# Output of a DFT surrogate

monolayer ZrSe3 on Al(100) by ML-r²SCAN+rVV10 => Wad (unrelaxed) 1.0 J/m2
1L palladium disulfide in contact with iridium ditelluride by ML-r²SCAN+rVV10 => Wad (unrelaxed) 0.3 J/m2
1L tin selenide in contact with cadmium(0001) by ML-r²SCAN+rVV10 => Wad (unrelaxed) 0.6 J/m2
monolayer WSe2 on CoSi2(110) by ML-r²SCAN+rVV10 => Wad (unrelaxed) 0.5 J/m2
monolayer MoS2 on Nb(100) by ML-r²SCAN+rVV10 => Wad (unrelaxed) 3.2 J/m2
1L zirconium diselenide in contact with tantalum(100) by ML-r²SCAN+rVV10 => Wad (unrelaxed) 2.5 J/m2
monolayer GaS on Ru(0001) by ML-r²SCAN+rVV10 => Wad (unrelaxed) 1.2 J/m2
monolayer WSi2N4 on ZrSiTe by ML-r²SCAN+rVV10 => Wad (unrelaxed) 0.3 J/m2